Within ML-HSE06, the (10-2) monoclinic Ca2 O6 Se1 V1 surface [P2_1/c, monoclinic] (from the bulk band edges) is found to have an EA of 3.23 eV.
The (010) surface of Mg4Te3S [Pmn21] (from the bulk band edges) was studied in ML-HSE06, where its EA equals 3.03 eV.
Within ML-r²SCAN+rVV10, the (001) monoclinic As1 Bi3 Se3 surface [P2_1/m, monoclinic] (from the bulk band edges) is found to have an EA of 4.71 eV.
the (011) orthorhombic Cl1 O3 Rb1 surface [Pnma, orthorhombic] (from the bulk band edges) was studied in ML-HSE06, where its EA equals 0.27 eV.
The (100) surface of ZrAs2S7 [Fddd] (from the bulk band edges) was studied in ML-HSE06, where its EA equals 4.54 eV.
the (010) orthorhombic Ca3 Mg1 Te4 surface [Cmmm, orthorhombic] (from the bulk band edges) was studied in ML-HSE06, where its EA equals 2.68 eV.
Within ML-HSE06, the (11-20) surface of Al2AsP [R3m] (from the bulk band edges) is found to have an EA of 3.82 eV.
Within ML-HSE06, the (210) cubic LaCrO3 surface (from the bulk band edges) is found to have an EA of 1.18 eV.
Within ML-r²SCAN+rVV10, the (102) surface of Cu3In3SiSe8 [P-4] (from the bulk band edges) is found to have an EA of 4.75 eV.
Within ML-HSE06, the (101) tetragonal Ag2 Al1 Ga1 O4 surface [I-4, tetragonal] (from the bulk band edges) is found to have an EA of 5.01 eV.
the (001) monoclinic B6 Cd1 H8 I2 P4 surface [C2/c, monoclinic] (from the bulk band edges) was studied in ML-r²SCAN+rVV10, where its EA equals 2.97 eV.
the (11-2) monoclinic As2 Ba1 O8 Ti1 surface [C2/m, monoclinic] (from the bulk band edges) was studied in ML-r²SCAN, where its EA equals 4.76 eV.